Formula & Space group & Functional & Specific surface energy [J/m²] \\
\hline
Mg3MnRh4(100) surface & Im-3m & ML-r2SCAN meta-GGA & 2.02 \\